Surrogate-model predictions

{"formula": "Re(0001) on Al-ended Ti2AlN(0001) (211 MAX structure)", "xc": "ML-estimated r2SCAN+rVV10", "remark": "this method has passed no lab check, and failed one on pairs that react", "interfacial cleavage energy [J/m^2]": 3.98}
{"formula": "Mo₂C(010) on HfS₃(001)", "xc": "ML-estimated r2SCAN+rVV10", "remark": "this method failed a lab check: work of separation", "work of separation (WoS) [J/m^2]": 2.02}
{"formula": "Mo₂C(101) on Ti₃AlC(110)", "xc": "ML-estimated r2SCAN+rVV10", "work of separation (WoS) [J/m^2]": 5.42}
{"formula": "P21/c As2Se3(010) on Fm-3m NaBr(100)", "xc": "ML-estimated r2SCAN+rVV10", "work of separation (WoS) [J/m^2]": 0.25}
{"formula": "TmMg(100) on LaBO₃(101)", "xc": "ML-estimated r2SCAN+rVV10", "remark": "this method failed a lab check: work of separation", "work of separation (WoS) [J/m^2]": 1.65}
{"formula": "YIr₂(111) on TmMg(100)", "xc": "ML-estimated r2SCAN+rVV10", "work of separation (WoS) [J/m^2]": 3.53}
{"formula": "YCu₅(101̄0) on V₂AlC(0001)", "xc": "ML-estimated r2SCAN+rVV10", "work of separation (WoS) [J/m^2]": 3.6}
{"formula": "ScGe(010) on ZrSi₂(021)", "xc": "ML-estimated r2SCAN+rVV10", "work of separation (WoS) [J/m^2]": 1.97}
{"formula": "C2/m Hf2Te(001) on P4/mmm Ba2Nb5O9(001)", "xc": "ML-estimated r2SCAN+rVV10", "work of separation (WoS) [J/m^2]": 1.11}
{"formula": "Pm-3m HoMg(100) on Fddd Sc2Se3(001)", "xc": "ML-estimated r2SCAN+rVV10", "remark": "this method failed a lab check: work of separation", "work of separation (WoS) [J/m^2]": 1.95}
{"formula": "ZnCr₂O₄(110) on Cu₃NbSe₄(110)", "xc": "ML-estimated r2SCAN+rVV10", "work of separation (WoS) [J/m^2]": 1.26}
{"formula": "LaPb₃(110) on ScAl₃(111)", "xc": "ML-estimated r2SCAN+rVV10", "work of separation (WoS) [J/m^2]": 1.5}
{"formula": "LaPb₃(111) on SrGa₂Te₄(010)", "xc": "ML-estimated r2SCAN+rVV10", "remark": "this method failed a lab check: work of separation", "work of separation (WoS) [J/m^2]": 0.63}
{"formula": "TaN(101̄0) [P6̄2m] on Tl(101̄0)", "xc": "ML-estimated r2SCAN+rVV10", "work of separation (WoS) [J/m^2]": 2.03}
{"formula": "bcc W(100) on RuO₂(110)", "xc": "ML-estimated r2SCAN+rVV10", "work of separation (WoS) [J/m^2]": 5.27}
{"formula": "Fd-3m LuRh2(100) on Pm-3m MgAg(100)", "xc": "ML-estimated r2SCAN+rVV10", "work of separation (WoS) [J/m^2]": 2.88}
{"formula": "Cmcm BaPd(010) on Fm-3m AgBr(100)", "xc": "ML-estimated r2SCAN+rVV10", "remark": "this method failed a lab check: work of separation", "work of separation (WoS) [J/m^2]": 1.25}
{"formula": "tetragonal YSi₂(001) on LaCuOS(102)", "xc": "ML-estimated r2SCAN+rVV10", "remark": "this method failed a lab check: work of separation", "work of separation (WoS) [J/m^2]": 1.47}
{"formula": "BaSnO₃(100) on K₃OI(100)", "xc": "ML-estimated r2SCAN+rVV10", "work of separation (WoS) [J/m^2]": 2.09}
{"formula": "Pm-3m HoRh(110) on Fm-3m KI(110)", "xc": "ML-estimated r2SCAN+rVV10", "remark": "this method failed a lab check: work of separation", "work of separation (WoS) [J/m^2]": 0.71}
{"formula": "BAsO₄(100) on cubic LaAlO₃(110)", "xc": "ML-estimated r2SCAN+rVV10", "work of separation (WoS) [J/m^2]": 0.9}
{"formula": "P6222 NbSi2(0001) on P63/mmc C(0001)", "xc": "ML-estimated r2SCAN+rVV10", "work of separation (WoS) [J/m^2]": 0.39}
{"formula": "Mo₂B(001) on BiOI(001)", "xc": "ML-estimated r2SCAN+rVV10", "remark": "this method failed a lab check: work of separation", "work of separation (WoS) [J/m^2]": 1.08}
{"formula": "K₂PdCl₄(001) on ScNbO₄(010)", "xc": "ML-estimated r2SCAN+rVV10", "work of separation (WoS) [J/m^2]": 0.24}
{"formula": "TiN(001)–VSi-ended V₃Si(001) interface", "xc": "ML-estimated r2SCAN+rVV10", "remark": "this method has passed no lab check, and failed one on pairs that react", "interfacial cleavage energy [J/m^2]": 2.56}
{"formula": "Cd(101̄0) on tetragonal HfO₂(101)", "xc": "ML-estimated r2SCAN+rVV10", "remark": "this method failed a lab check: work of separation", "work of separation (WoS) [J/m^2]": 0.57}
{"formula": "Gd₂BiO₂(001) on W₂B(001)", "xc": "ML-estimated r2SCAN+rVV10", "work of separation (WoS) [J/m^2]": 3.83}
{"formula": "InSb(110) on RbO(013)", "xc": "ML-estimated r2SCAN+rVV10", "work of separation (WoS) [J/m^2]": 0.24}
{"formula": "NdPO₄(010) on As₂Te₃(100)", "xc": "ML-estimated r2SCAN+rVV10", "work of separation (WoS) [J/m^2]": 0.21}
{"formula": "Au(001)–YB-ended YB₂(112̄1) interface", "xc": "ML-estimated r2SCAN+rVV10", "remark": "this method has passed no lab check, and failed one on pairs that react", "interfacial cleavage energy [J/m^2]": 2.71}
{"formula": "Re(101̄0) on AgGaSe₂(101)", "xc": "ML-estimated r2SCAN+rVV10", "remark": "this method failed a lab check: work of separation", "work of separation (WoS) [J/m^2]": 2.26}
{"formula": "P63/mmc CuS(0001) on R-3 CaSnO3(0001)", "xc": "ML-estimated r2SCAN+rVV10", "remark": "this method failed a lab check: work of separation", "work of separation (WoS) [J/m^2]": 0.9}